# Approximate values from a learned model for real and hypothetical materials (not simulated directly)

Q: What does ML-r2SCAN meta-GGA give for monoclinic La8Ga2Ti2O19 [Pm, No. 6] (remark: without LO-TO splitting)?
A: The highest-frequency Γ mode without LO–TO splitting is 779 cm-1.

Q: What does ML-r2SCAN+rVV10 give for amorphous As16Te75Se9 (remark: a learned potential made the glass)?
A: The density ρ is 5.50 g/cc.